Neural-network predictions (not calculations)

Cl5 Co1 Tl3 (I4/mcm) | ML-r2SCAN+U+rVV10 | elastic stiffness constant C33: 39 GPa
Ga1 In1 Te5 (I4̄) | ML-r2SCAN+rVV10 | elastic stiffness constant C33: 39 GPa
Au9 Ba1 Mn3 (C2/m) | ML-r²SCAN | elastic stiffness constant C33: 140 GPa
Au4 La3 Se1 (I4/mmm) | ML-r²SCAN | elastic stiffness constant C33: 110 GPa
As3 Cr1 Se9 (P2₁/c) | ML-r2SCAN+U | elastic stiffness constant C33: 33 GPa
Al4 As36 Sr25 (Pmc2₁) | ML-r2SCAN+rVV10 | elastic stiffness constant C33: 78 GPa
Mn1 O6 Sc2 Zr1 (P2₁/c) | ML-r2SCAN+U | elastic stiffness constant C33: 247 GPa
Fe3 Ge4 Pr2 (Cmce) | ML-r²SCAN | elastic stiffness constant C33: 158 GPa
Au2PtSb2 (R-3m) | ML-r2SCAN+rVV10 | elastic stiffness constant C33: 168 GPa
Cr2 Fe1 Hf3 O24 Y6 (P1) | ML-r2SCAN+U | elastic stiffness constant C33: 222 GPa
Ge2TeS6 (Cc) | ML-r2SCAN+rVV10 and r2SCAN | elastic stiffness constant C33: 31 GPa
Cd2 Mg1 O6 Te1 (P2₁/c) | ML-r²SCAN | elastic stiffness constant C33: 247 GPa